La3BS6 (P3) / ML-r2SCAN+rVV10 / predicted energy gap: 2.06 eV
Sc2WN4 (Fddd) / ML-r2SCAN / predicted energy gap: 1.26 eV
YRh2Zn (P4/mmm) / ML-r2SCAN / predicted energy gap: 0.00 eV
PtInAs (P63/mmc) / ML-r2SCAN+rVV10 / predicted energy gap: 0.00 eV
TaPdBi5 (Cmcm) / ML-r2SCAN+rVV10 / predicted energy gap: 0.00 eV
RbZnYSe3 (Cmcm) / ML-r2SCAN+rVV10 / predicted energy gap: 2.59 eV
La2Ag3Sb3 (Imm2) / ML-r2SCAN+rVV10 / predicted energy gap: 0.00 eV
HfTiSe4 (P2/m) / ML-r2SCAN+rVV10 / predicted energy gap: 0.00 eV
TiAl2B6 (P6/mmm) / ML-r2SCAN / predicted energy gap: 0.00 eV
CaNi2B (P6222) / ML-r2SCAN / predicted energy gap: 0.00 eV
Cu16In15AsP16S16 (C2) / ML-r2SCANh / predicted energy gap: 0.57 eV
Mn2Ga2Ag2GePt (P4mm) / ML-r2SCAN / predicted energy gap: 0.00 eV
Y2Fe4Sn8Sb6P5 (I4/mmm) / ML-r2SCAN / predicted energy gap: 0.00 eV
As12Ni23GeO36 (Cm) / ML-r2SCAN+U / predicted energy gap: 0.29 eV
Ir7Mn5Zn2Si22 (P4/mmm) / ML-r2SCAN / predicted energy gap: 0.00 eV
Mg6CoO8 (Fm-3m) / ML-r2SCAN / predicted energy gap: 1.14 eV